formula, symmetry, method, remark, estimated smallest same-k valence-to-conduction gap with SOC [eV]
Mg2Bi2O5, P21/c, ML-HSE06, -, 3.15
SrIr(CN2)Cl2, Cm, ML-HSE06, -, 2.18
RbHgSbBr6, P312, ML-r2SCAN+rVV10, -, 2.53
KSbS3, P21, ML-r2SCAN+rVV10, -, 1.99
Ca2Y2WCl2O15, P-1, ML-HSE06, -, 5.19
Hf3Si4Sn2SO19, Fdd2, ML-HSE06, -, 4.08
Li10Pa7TaTe21S4, P21, ML-HSE06, -, 1.06
Cs2AgTlO3, C2/m, ML-HSE06, -, 2.70
rubidium hexabromoplatinate, Fm-3m, ML-r2SCAN+rVV10, -, 1.25
KPrTe4, P4/nbm, ML-r2SCAN+rVV10, 4f levels left out, 1.19
Li3BiGa2S6, P-1, ML-r²SCAN, -, 2.22
Ba3Bi2Se2S4, R-3m, ML-HSE06, -, 0.65
Na3Cd2PaSe6, P6322, ML-HSE06, -, 2.15
LaTeCl, Pnma, ML-HSE06, -, 1.36
K3Yb2TlBr2Cl4, P1, ML-HSE06, -, 1.82
BaLiI3, C2/m, ML-r2SCAN+rVV10, -, 3.75